formula & space group & functional & result \\
\hline
K2Cu3S2I & R-3m & ML-r2SCAN+rVV10 shifted to the HSE06 gap & direct optical absorption onset E_onset at 10 μm⁻¹ 3.5 eV \\
Ca-Cu-Co compound Ca₃Cu₂Co₂ & Immm, No. 71 & ML-DFT-r2SCAN & imaginary part of the interband dielectric function at 5 eV 3.4 \\
AgPbAsS₃ & P2₁/c, No. 14 & ML-DFT-HSE06 & predicted band gap in the presence of spin-orbit coupling 1.9 eV \\
Ca-Ag-Pt compound CaAgPt₃ & I4mm, No. 107 & ML-DFT-r2SCAN & imaginary part of the interband dielectric function at 2 eV 20 \\